* Ga2TiO5 (Pnma), Ti and Ga on each other's sites, charge: 0: ML-r²SCAN+U defect formation energy E_form of a closely spaced antisite pair 0.69 eV
* monoclinic F32 La1 Ni4 Y7 (Cm, #8), La–Y antisite pair, charge: 0: ML-r²SCAN+U defect formation energy E_form of a closely spaced antisite pair -0.22 eV
* hexagonal In1 Pd1 (P6/mmm, #191), In–Pd antisite pair, charge: 0: ML-r²SCAN defect formation energy E_form of a closely spaced antisite pair 1.99 eV
* cubic N1 Ti3 (Pm-3n, #223), N–Ti antisite pair, charge: 0: ML-r²SCAN defect formation energy E_form of a closely spaced antisite pair 8.31 eV